Q: What does ML-DFT (r2SCAN) give for PdCr2Al3 (Pmmm)?
A: The plasma frequency is 2.57 eV.

Q: What does ML-DFT (r2SCAN) give for β-Ga₂O₃(010) contacted by ErSi?
A: The interface energy is -1.99 J/m².

Q: What does ML-r2SCAN+U give for LaGdCuPdO₆ (#7)?
A: The formation energy is -2.27 eV/atom.

Q: What does ML-DFT (LDA) give for a LuB(112̄3) slab (#166)?
A: The surface energy is 1.64 J/m2.

Q: What does ML-DFT-PBEsol give for Cu₂Te₃ (#83)?
A: The formation energy is 0.02 eV/atom.

Task: estimate the ML-r2SCAN+rVV10 with HSE06 band edges result for AlTaO₄(010) contacted by NbP(101) (remark: this method failed a lab check).
Answer: electron barrier 1.07 eV

Task: estimate the ML-DFT (r2SCAN) result for a-Ag₅₀Se₄₇As₃ (remark: a learned potential made the glass).
Answer: static dielectric constant 20.4

Q: What does ML-DFT (r2SCAN) give for TlFeTeO₆ (#163)?
A: The hole mass is 4.9 m_e.